Machine-learning estimates, not calculations

At the surrogate hybrid DFT (HSE06) level, Fe on Ga's site next to Hf on Ga's site in wurtzite GaN (space group P63mc) shows an association energy (positive if bound) for EF at midgap of 0.09 eV.